Properties predicted by machine learning for known or invented materials

| compound | space group | system | theory | work function [eV] |
|---|---|---|---|---|
| Rh4Zr3 | R-3, #148 | (0001) face | ML-DFT-r2SCAN | 3.90 |